# Estimates from a network trained on simulations for possibly hypothetical materials (not simulated directly)

the Al0.875Ga0.125Sb/GaSb heterojunction, (001) orientation, at the in-plane lattice constant of GaP0.0625Sb0.9375 was studied in ML-HSE06 + SOC (remark: this method failed a lab check), where its valence band offset Ev(Al0.875Ga0.125Sb) − Ev(GaSb) equals -0.38 eV.
the InAs0.3125P0.6875/Zn0.4375Cd0.5625S0.5625Se0.0625Te0.375 heterojunction, (001) orientation, at the in-plane lattice constant of GaSb was studied in ML-HSE06 + SOC (remark: this method failed a lab check), where its valence band offset Ev(InAs0.3125P0.6875) − Ev(Zn0.4375Cd0.5625S0.5625Se0.0625Te0.375) equals 0.22 eV.
Within ML-HSE06 + SOC, the In0.4375Ga0.5625As/Zn0.5Mg0.5Se0.4375Te0.5625 heterojunction, (001) orientation, at the in-plane lattice constant of InP (remark: this method failed a lab check) is found to have a valence band offset Ev(In0.4375Ga0.5625As) − Ev(Zn0.5Mg0.5Se0.4375Te0.5625) of 0.57 eV.
the CdS0.8125Se0.1875/In0.5Al0.5As heterojunction, (001) orientation, at the in-plane lattice constant of In0.4375Ga0.5625As was studied in ML-HSE06 + SOC (remark: this method failed a lab check), where its valence band offset Ev(CdS0.8125Se0.1875) − Ev(In0.5Al0.5As) equals -0.99 eV.
Within ML-HSE06 + SOC, Al0.5625Ga0.4375P/Al0.25Ga0.75As on InP(001) (remark: this method failed a lab check) is found to have a valence band offset Ev(Al0.5625Ga0.4375P) − Ev(Al0.25Ga0.75As) of -0.39 eV.
the ZnS/AlAs0.5625P0.4375 heterojunction, (110) orientation, at the in-plane lattice constant of ZnS was studied in ML-HSE06 + SOC (remark: this method failed a lab check), where its valence band offset Ev(ZnS) − Ev(AlAs0.5625P0.4375) equals -1.23 eV.
Within ML-HSE06 + SOC, the Zn0.5Cd0.5Se/Al0.8125Ga0.1875As heterojunction, (001) orientation, at the in-plane lattice constant of GaAs (remark: this method failed a lab check) is found to have a valence band offset Ev(Zn0.5Cd0.5Se) − Ev(Al0.8125Ga0.1875As) of -0.39 eV.
Within ML-HSE06 + SOC, the AlAs0.9375Sb0.0625/In0.9375Al0.0625P heterojunction, (110) orientation, at the in-plane lattice constant of InP (remark: this method failed a lab check) is found to have a valence band offset Ev(AlAs0.9375Sb0.0625) − Ev(In0.9375Al0.0625P) of 0.19 eV.
Within ML-HSE06 + SOC, the InP/In0.5Al0.5As0.75Sb0.25 heterojunction, (001) orientation, at the in-plane lattice constant of GaAs (remark: this method failed a lab check) is found to have a valence band offset Ev(InP) − Ev(In0.5Al0.5As0.75Sb0.25) of -0.64 eV.
In0.8125Al0.1875As/In0.5Al0.5As on InP(001) was studied in ML-HSE06 + SOC (remark: this method failed a lab check), where its valence band offset Ev(In0.8125Al0.1875As) − Ev(In0.5Al0.5As) equals 0.26 eV.
Within ML-HSE06 + SOC, the Si0.84375Ge0.15625/In0.125Al0.3125Ga0.5625As heterojunction, (001) orientation, at the in-plane lattice constant of GaAs (remark: this method failed a lab check) is found to have a valence band offset Ev(Si0.84375Ge0.15625) − Ev(In0.125Al0.3125Ga0.5625As) of 0.11 eV.
the AlAs0.75P0.25/MgS0.8125Se0.1875 heterojunction, (001) orientation, at the in-plane lattice constant of GaAs was studied in ML-HSE06 + SOC (remark: this method failed a lab check), where its valence band offset Ev(AlAs0.75P0.25) − Ev(MgS0.8125Se0.1875) equals 1.90 eV.